Approximate values from a learned model (not calculations)

At the ML-r2SCAN+rVV10 level, Bi<sub>3</sub>Th<sub>4</sub>Ca<sub>2</sub>S<sub>15</sub> in P1, triclinic shows an electron effective mass m* of 1.90 m_0.

At the ML-r2SCAN+rVV10 level, N<sub>3</sub>Cl<sub>4</sub>F in Cc, monoclinic shows an electron effective mass m* of 4.5 m_0.

At the ML-r2SCAN+rVV10 level, Nb<sub>3</sub>SeBr<sub>4</sub>Cl<sub>3</sub> in P3m1, trigonal shows an electron effective mass m* of 3.4 m_0.

According to ML-r2SCAN+U, Sr2Li6UCr3GaO15 in Fm-3m has an electron effective mass m* of 10.8 m_0.

According to ML-r²SCAN, Ag14Mg2S9 in P-3 has an electron effective mass m* of 0.191 m_0.

At the ML-r²SCAN level, BiTlN<sub>2</sub> in R-3m, rhombohedral shows an electron effective mass m* of 0.175 m_0.

According to ML-r²SCAN, RhAl<sub>3</sub>PrSr<sub>2</sub>O<sub>9</sub> in F222, orthorhombic has an electron effective mass m* of 3.9 m_0.

At the ML-r2SCAN+U level, Cd<sub>2</sub>Ti<sub>5</sub>Pu<sub>2</sub>GeO<sub>20</sub> in P-1, triclinic shows an electron effective mass m* of 19.9 m_0.

According to ML-r²SCAN, K<sub>4</sub>I<sub>2</sub>O<sub>9</sub> in P6<sub>3</sub>/mmc, hexagonal has an electron effective mass m* of 0.71 m_0.

At the ML-r2SCAN+rVV10 level, Rb<sub>8</sub>As<sub>2</sub>Te in Immm, orthorhombic shows an electron effective mass m* of 0.209 m_0.

At the ML-r²SCAN level, Zn<sub>2</sub>LaCeAs<sub>2</sub>O<sub>2</sub> in P4mm, tetragonal shows an electron effective mass m* of 0.52 m_0.

According to ML-r2SCAN+rVV10, Ni<sub>4</sub>Ta<sub>6</sub>Mg<sub>8</sub>O<sub>27</sub> in P-3c1, trigonal has an electron effective mass m* of 7.5 m_0.

At the ML-HSE06 + spin-orbit coupling level, Sn<sub>2</sub>CaMgSb<sub>4</sub> in I-4, tetragonal shows an electron effective mass m* of 0.194 m_0.

At the ML-r2SCAN+rVV10 level, Ni<sub>2</sub>KCs<sub>3</sub>Te<sub>6</sub> in C2/m, monoclinic shows an electron effective mass m* of 1.08 m_0.

At the ML-r2SCAN, without spin-orbit coupling, over all directions level, MgZn2N2 in P-3m1 shows an electron effective mass m* of 0.130 m_0.

At the ML-r²SCAN level, Sb(Cu2PO4)3 in R3c shows an electron effective mass m* of 1.20 m_0.